Learned estimates of DFT results for known or invented materials (not first-principles results).

Calculations on triclinic AgMg$_2$Nb$_2$O$_8$ [P-1, no. 2] with ML-r²SCAN yield an ε$_s$ of 17.2. With ML-r²SCAN, we obtain for As in Al at 750 K a ΔG$_{seg}$ (bulk → GB) of -0.47 eV. With ML-HSE06+SOC, we obtain for the Al$_{0.625}$Ga$_{0.375}$P$_{0.375}$Sb$_{0.625}$/Zn$_{0.4375}$Cd$_{0.4375}$Mg$_{0.125}$Se interface on a (110) InP substrate (remark: this method failed a lab check) a valence band offset E$_v$(Al$_{0.625}$Ga$_{0.375}$P$_{0.375}$Sb$_{0.625}$) − E$_v$(Zn$_{0.4375}$Cd$_{0.4375}$Mg$_{0.125}$Se) of 1.27 eV. With ML-r²SCAN with HSE06 band edges, we obtain for the Ta$_5$Si$_3$/diamond(110) contact (remark: this method failed a lab check) an electron injection barrier of 4.40 eV. With ML-r²SCAN, we obtain for the (110) surface of orthorhombic Ti$_2$PdAl [Cmcm, no. 63] a r²SCAN adsorption energy of OOH of 2.10 eV. Calculations on Ba3GdScTiS8 [C2] (temperature: 300) with ML-r²SCAN+rVV10 yield an isotropic average of the lattice thermal conductivity tensor at 300 K without isotopic disorder (phonon Boltzmann equation, r2SCAN meta-GGA) of 1.19 W m⁻¹ K⁻¹. With ML-HSE, we obtain for N at the Se position in tetragonal BaAgSeF [P4/nmm, no. 129] (remark: further charges may be stable) a (+/0) charge transition level above the VBM of 0.34 eV. Calculations on Sn₂ReMn₃Cl₆F₁₂ [P6₃/mmc] with ML-r²SCAN+U (remark: without LO-TO splitting) yield a highest phonon wavenumber at q = 0 (without LO–TO splitting) of 600 cm-1. With ML-r²SCAN, we obtain for the (132) surface of monoclinic La$_4$B$_6$O$_{15}$ [C2/c, no. 15] an ionization energy of 6.24 eV. With ML-r²SCAN+rVV10, we obtain for Al(110)/single-layer BiOCl a work of adhesion W$_{adh}$ for rigid separation of 0.34 J m⁻². With ML-r²SCAN, we obtain for the (001) surface of ScMn7 [Cmmm] a surface energy σ of 1.65 J m⁻². With an ML model of a dielectric-dependent hybrid+SOC, we obtain for the LaScO$_3$/BaGe$_{0.75}$Sn$_{0.25}$O$_3$ interface on a (001) SrTiO$_3$ substrate (remark: this method failed a lab check) a conduction band offset E$_c$(BaSn$_{0.25}$Ge$_{0.75}$O$_3$) − E$_c$(LaScO$_3$) of -4.04 eV. With ML-r²SCAN, we obtain for orthorhombic ScNb$_2$Fe$_9$ [Cmmm, no. 65] an ω$_p$ of 2.95 eV. Calculations on Zn at the Tm position in monoclinic TmMgVO$_5$ [P2$_1$/c, no. 14] with ML-r²SCAN with HSE06 band edges (remark: further charges may be stable; 4f levels left out) yield an acceptor ionization energy (0/-) of 1.39 eV. Calculations on orthorhombic AgSmCdTe$_3$ [Cmcm, no. 63] with ML-r²SCAN+rVV10 yield a conduction-band effective mass of 0.55 m0. With ML-r²SCAN+rVV10 with HSE06 band edges, we obtain for an Al(001)/NaTaO$_3$(010) stack an electron injection barrier of 0.05 eV. Calculations on Li5AgO4 [C2/m] with ML-HSE yield a predicted energy band gap of 2.90 eV. Calculations on the (111) surface of cubic Rb$_6$BaCl$_8$ [Fm-3m, no. 225] with ML-r²SCAN+rVV10 yield a surface energy σ of 0.25 J m⁻². Calculations on the Pt$_2$Ga$_3$/c-BN(001) contact with ML-r²SCAN yield an interface energy per unit area of 4.42 J m⁻². With ML-r²SCAN with HSE06's shift, we obtain for Y$_2$O$_3$–SiO$_2$–Al$_2$O$_3$ glass (47.3 mol% Y$_2$O$_3$, 45 mol% SiO$_2$, 7.8 mol% Al$_2$O$_3$) (remark: a learned potential made the glass; this method failed a lab check) a predicted Tauc optical gap of 5.93 eV. With ML-r²SCAN+rVV10, we obtain for the (001) surface of monoclinic Cd$_5$OS$_4$ [P2$_1$, no. 4] an ionization energy of 6.28 eV. Calculations on monoclinic Dy$_2$PdGeO$_6$ [P2$_1$/m, no. 11] with ML-rev-vdW-DF2 yield a heat of formation of -2.53 eV/atom. With ML-r²SCAN, we obtain for the (010) surface of La2HfO5 [Pnma] a surface energy σ of 0.97 J m⁻². With ML-r²SCAN+U, we obtain for NiCo(MnO3)2 [C2] (at 300 K) a κ$_{lat}$ without phonon-isotope scattering of 21.8 W m⁻¹ K⁻¹. With ML-r²SCAN, we obtain for the (010) surface of triclinic Ba$_2$V$_2$O$_7$ [P-1, no. 2] (from the bulk band edges) an ionization energy of 7.23 eV. With ML-r²SCAN+rVV10, we obtain for Cmcm Gd3NbO7(100) on Fm-3m CaO(100) (remark: this method failed a lab check) a work of separation of 1.15 J m⁻². With ML-r²SCAN, we obtain for MgZnTeS [R3m] (remark: without LO-TO splitting) a highest phonon wavenumber at q = 0 (without LO–TO splitting) of 333 cm-1. With ML-HSE, we obtain for the (010) surface of monoclinic Ge(SO$_3$)$_2$ [P2$_1$/c, no. 14] (from the bulk band edges) an ionization energy of 10.56 eV. With ML-r²SCAN+rVV10, we obtain for trigonal Cs$_3$Cd$_2$Pb$_2$Au$_6$Br$_6$ [P3m1, no. 156] a predicted energy band gap of 0.00 eV. Calculations on the (110) surface of orthorhombic Er$_2$NiIn$_6$ [Cmmm, no. 65] with ML-r²SCAN yield a workfunction of 4.07 eV. With ML-r²SCAN, we obtain for RbMg2(BO3)Br2 [R32] (at 300 K) a κ$_{lat}$ without phonon-isotope scattering of 1.52 W m⁻¹ K⁻¹. With ML-r²SCANh, we obtain for triclinic Lu$_2$InTe$_7$ [P1, no. 1] a high-frequency dielectric constant ε$_∞$ of 11.7.